ML-r2SCAN+rVV10 predicts that amorphous Si82B12Ti6 oxide (remark: a learned potential made the glass) has a formation energy of -2.94 eV per atom. ML-r2SCAN+rVV10 gives amorphous Al-Ta-Y-O (cation ratio Al:Ta:Y = 61:23:16) (remark: a learned potential made the glass) a formation energy of -3.28 eV per atom. ML-r2SCAN+rVV10 predicts that amorphous indium-germanium-selenium-sulfur (20 at.% In, 17 at.% Ge, 48 at.% Se and 15 at.% S) (remark: a learned potential made the glass) has a formation energy of -0.40 eV per atom. ML-r2SCAN+rVV10 gives amorphous Lu74Al26 oxide (remark: a learned potential made the glass) a formation energy of -3.60 eV per atom.